formula; space group; system; theory; lattice contribution to the thermal conductivity at room temperature (directional average, single isotope per element, r2SCAN + BTE) [W/mK]
rhombohedral Lu₂Pt₂O₇; R-3; temperature: 300; ML-r²SCAN; 14.1